Surrogate-model predictions

| crystal | method | remark | separation work [J m⁻²] |
|---|---|---|---|
| orthorhombic Ir2Si(100)/hexagonal SrPd5(0001) | estimated r2SCAN+rVV10 | - | 3.74 |
| C2 Ni5Ge3(100) on P-4m2 InGaSb2(100) [zincblende (110)] | estimated r2SCAN+rVV10 | this method failed a lab check: work of separation | 1.88 |